Dy₃Al₁₃GaAgRh₂ [#82], point defect V_Al (q = 0), Al-rich chemical potentials
functional: ML-DFT-r2SCAN
ΔE_f: 1.16 eV

RbY₂Cu₃S₅ [#63], point defect V_S (q = 0), S-rich chemical potentials
functional: ML-DFT-r2SCAN
ΔE_f: 3.60 eV

WSe2O7 [P21], neutral O vacancy, O-rich
functional: ML-r2SCAN+U
ΔE_f: 1.97 eV

ZrNi₅B₂ [#11], point defect V_Zr (q = 0), Zr-rich chemical potentials
functional: ML-DFT-r2SCAN
ΔE_f: 4.02 eV

MgSi₂O₅ [#67], point defect V_Si (q = 0), Si-rich chemical potentials
functional: ML-DFT-r2SCAN
ΔE_f: 13.69 eV

NbPdGe [#189], point defect V_Ge (q = 0), Ge-rich chemical potentials
functional: ML-DFT-r2SCAN
ΔE_f: 1.92 eV

Dy3Ta3Ir5Rh [Immm], neutral Ta vacancy, Ta-rich
functional: ML-DFT-r2SCAN
ΔE_f: 2.54 eV

Sr₂Ag₃Ga₅ [#72], point defect V_Ga (q = 0), Ga-rich chemical potentials
functional: ML-DFT-r2SCAN
ΔE_f: 1.14 eV

InAsS [Pnma], neutral S vacancy, S-rich
functional: ML-r2SCAN+rVV10
ΔE_f: 2.20 eV

RaIr₄S₈ [#12], point defect V_S (q = 0), S-rich chemical potentials
functional: ML-r2SCAN+rVV10
ΔE_f: 2.77 eV

Cs₂BaV₂O₇ [#166], point defect v_O (q = 0), O-rich chemical potentials
functional: ML-DFT-r2SCAN
ΔE_f: 5.25 eV

Cd₂UO₅ [#15], point defect V_O (q = 0), O-rich chemical potentials
functional: ML-DFT-r2SCAN
ΔE_f: 3.55 eV